Learned estimates of DFT results for materials that may not exist.

We ran ML-r2SCAN+rVV10 on the (1 0 1) surface of HgAl2S4 (mercury aluminum sulfide) (space group No. 112) and found that its specific surface energy is 0.65 J m-2.
When amorphous Ti–Ge–Sb–S (15 at.% Ti, 16 at.% Ge, 32 at.% Sb and 37 at.% S) is calculated with ML-r2SCAN+rVV10 (remark: a learned potential made the glass), the volumetric mass density is 4.45 g/cm³.
We ran ML-r²SCAN on amorphous Ag64Al28B8 oxynitride with 58% N (remark: a learned potential made the glass) and found that its ε(0) is 15.0.
When a neutral Sn monovacancy in Ba16TiSn7O32 (barium titanium tin oxide) (space group No. 2) (Sn-rich) is calculated with ML-r²SCAN, the E_f is 9.05 eV.